Estimates from a network trained on simulations for real and hypothetical materials (not first-principles results):

Crystal & Symmetry & Theory & Efficiency of an ideal solar cell 0.5 μm thick by direct absorption [%] \\
\hline
Cs$_2$Mg(NO$_3$)$_2$Br$_2$ & I4$_1$/amd & ML-r²SCAN shifted to the HSE06 gap & 0.0 \\